| Formula | Symmetry | Theory | Remark | Estimated band-gap energy [eV] |
|---|---|---|---|---|
| Y2SiTe4 | R-3m | ML-G0W0 with spin-orbit coupling | - | 1.39 |
| Dy2CuGe2O8 | Pmmm | ML-DFT-HSE06 | 4f levels left out | 4.03 |
| Sc6As2PN3 | P-3m1 | ML-DFT-HSE06 | - | 0.00 |
| MgBeInPN4 | P2 | ML-DFT-HSE06 | - | 3.75 |
| rubidium lutetium molybdenum oxide RbLuMo2O8 | P-3m1 | ML-DFT-HSE06 | - | 5.55 |
| BaPb3O4 | P-3m1 | ML-DFT-HSE06 | - | 2.67 |
| Rb3ZnBr5 | I4/mcm | ML-DFT-HSE06 | - | 4.83 |
| iridium tungsten nitride Ir7WN16 | P1 | ML-DFT-HSE06 | - | 0.00 |
| Sn5SbTe4 | I4/m | ML-DFT-HSE06 | - | 0.00 |
| Ti2MoAs5 | P-6m2 | ML-DFT-HSE06 | - | 0.00 |
| Mg2Ga2Si6PN13 | Pc | ML-DD-RSH-CAM with spin-orbit coupling | - | 6.11 |
| Ho9GeSb5O4 | P4/n | ML-DFT-HSE06 | 4f levels left out | 0.00 |
| yttrium gallium telluride Y3GaTe2 | I4/mmm | ML-DFT-HSE06 | - | 0.00 |
| CrWO4 | C2/m | ML-DFT-HSE06 | - | 1.60 |
| lanthanum yttrium gallium oxide LaYGa2O6 | Pmc2_1 | ML-DFT-HSE06 | - | 5.56 |
| cesium calcium tin telluride Cs2CaSnTe4 | C2/m | ML-DFT-HSE06 | - | 1.45 |